Rough figures, taken from calculations and perturbed at random

Crystal	Space group	System	Theory	Remark	Result
orthorhombic Si2N2O	-	diffusing Co interstitials, q = 0, unpaired electrons: 1	approximate r2SCAN	-	migration barrier (along [0 0 1]) 1.16 eV
2H-MoS2	P63/mmc	P atom occupying a S site next to P replacing a S atom	approximate HSE06	P_S–P_S(-1) has its parts in two layers	energy lowering upon pairing, P_S(-1) + P_S(-1) + h⁺ → P_S–P_S(-1) 0.58 eV